formula; method; remark; hole barrier [eV]
PdSb/Ge(001) interface; ML-r2SCAN with HSE06 band edges; this method failed a lab check; 0.00
WIr/Si(001) interface, with segregated Al; ML-r2SCAN with HSE06 band edges; this method failed a lab check; 0.48
ErAu/InP(110) interface; ML-r2SCAN with HSE06 band edges; "this method failed a lab check; 4f levels left out"; 1.18
NbPt2/AlGaN2(10-10) interface; ML-r2SCAN with HSE06 band edges; this method failed a lab check; 2.32